Values estimated by a neural network for known or invented materials (not first-principles results):

ML-r²SCAN gives Al2In2CuSi2Rh (P4/nmm, No. 129) an interband ε2 (0.75 eV) of 56.